Estimated by a model fitted to DFT

{"compound": "cubic Y2O3", "space_group": "#206", "system": "Nb–Cl complex (Nb_Y–Cl_i)", "method": "estimated HSE", "remark": "shallow levels aren't counted", "(3+/2+) triple donor level above the valence band [eV]": 1.49}